| compound | theory | remark | result |
|---|---|---|---|
| TaGaAlOx glass (Ta:Ga:Al = 50:33:17) | ML-DFT-HSE06 | a learned potential made the glass | predicted bandgap energy with band tails included 4.79 eV |
| Al-Si-La-O-N glass (cation ratio Al:Si:La = 48:44:8, N/(N+O) = 0.35) | ML-DFT-HSE06 | a learned potential made the glass | predicted bandgap energy with band tails included 4.27 eV |
| amorphous Si29Ge5S56Te10 | ML-DFT-HSE06 | a learned potential made the glass | predicted energy gap excluding band tails 2.92 eV |
| Si–Sb–Te–Se glass (23 at.% Si, 18 at.% Sb, 23 at.% Te and 36 at.% Se) | ML-DFT-HSE06 | a learned potential made the glass | predicted energy gap excluding band tails 2.03 eV |